{"compound": "monoclinic MgGa2NiB2O8", "space_group": "C2/c", "system": "(10-2) surface", "method": "ML-r2SCAN+U+rVV10", "E_vac − E_VBM [eV]": 6.37}
{"compound": "Tl2Se3", "space_group": "C2/c", "system": "(10-1) surface", "method": "ML-r²SCAN", "E_vac − E_VBM [eV]": 4.68}
{"compound": "cubic Sr3PbO4", "space_group": "I-43m", "system": "(411) surface", "method": "ML-r²SCAN", "E_vac − E_VBM [eV]": 3.56}
{"compound": "monoclinic Li6Hg8BiBr24", "space_group": "C2/c", "system": "(10-1) surface", "method": "ML-r²SCAN", "E_vac − E_VBM [eV]": 6.38}
{"compound": "monoclinic Mg2BN2Cl", "space_group": "C2/c", "system": "(100) surface", "method": "ML-r²SCAN", "E_vac − E_VBM [eV]": 5.68}
{"compound": "Rb2Cd2Si2Ag4Te11", "space_group": "I-4", "system": "(100) surface", "method": "ML-r2SCAN+rVV10", "E_vac − E_VBM [eV]": 4.76}
{"compound": "cubic RhSbS", "space_group": "P213", "system": "(201) surface", "method": "ML-r2SCAN+rVV10", "E_vac − E_VBM [eV]": 5.02}
{"compound": "AuScHfO5", "space_group": "P21", "system": "(101) surface", "method": "ML-r²SCAN", "E_vac − E_VBM [eV]": 6.66}
{"compound": "anti-K2NiF4-type Ca4Bi2O", "system": "(105) surface", "method": "ML-r2SCAN+rVV10", "E_vac − E_VBM [eV]": 3.28}
{"compound": "rhombohedral Zn4TeS3", "space_group": "R3m", "system": "(11-20) surface", "method": "ML-r²SCAN", "E_vac − E_VBM [eV]": 5.46}
{"compound": "HgIn2S4", "space_group": "I-4", "system": "(110) surface", "method": "ML-r²SCAN", "E_vac − E_VBM [eV]": 6.35}
{"compound": "orthorhombic AgCdSeF", "space_group": "Pmma", "system": "(100) surface", "method": "ML-r²SCAN", "E_vac − E_VBM [eV]": 5.63}
{"compound": "hexagonal MgTeS3", "space_group": "P63", "system": "(11-20) surface", "method": "ML-r2SCAN+rVV10", "E_vac − E_VBM [eV]": 5.96}
{"compound": "Al2SbSe4", "space_group": "P4/nnc", "system": "(110) surface", "method": "ML-r2SCAN+rVV10", "E_vac − E_VBM [eV]": 5.46}
{"compound": "trigonal YAl3Te6", "space_group": "P-31c", "system": "(3-1-21) surface", "method": "ML-r2SCAN+rVV10", "E_vac − E_VBM [eV]": 5.76}
{"compound": "trigonal TiGe3C4", "space_group": "P3m1", "system": "(11-20) surface", "method": "ML-r²SCAN", "E_vac − E_VBM [eV]": 5.08}
{"compound": "CuZnTaTe4", "space_group": "I222", "system": "(101) surface", "method": "ML-r2SCAN+rVV10", "E_vac − E_VBM [eV]": 5.19}
{"compound": "monoclinic Y2CuHfO6", "space_group": "P21/c", "system": "(11-2) surface", "method": "ML-r²SCAN", "E_vac − E_VBM [eV]": 5.63}
{"compound": "Ga2AlAsS3", "space_group": "Cm", "system": "(110) surface", "method": "ML-r2SCAN+rVV10", "E_vac − E_VBM [eV]": 6.07}
{"compound": "trigonal CsTh2As3", "space_group": "P-3m1", "system": "(0001) surface", "method": "ML-r2SCAN+rVV10", "E_vac − E_VBM [eV]": 1.52}
{"compound": "orthorhombic Ga2TiO5", "space_group": "Pnnm", "system": "(001) surface", "method": "ML-r²SCAN", "E_vac − E_VBM [eV]": 7.37}
{"compound": "monoclinic Ba2Ge3O8", "space_group": "P21/c", "system": "(001) surface", "method": "ML-r²SCAN", "E_vac − E_VBM [eV]": 5.44}
{"compound": "orthorhombic Ac2BeZnO5", "space_group": "Pnma", "system": "(110) surface", "method": "ML-r2SCAN+U+rVV10", "E_vac − E_VBM [eV]": 4.83}
{"compound": "monoclinic SrTh2Se5", "space_group": "P21/c", "system": "(10-1) surface", "method": "ML-r2SCAN+rVV10", "E_vac − E_VBM [eV]": 5.25}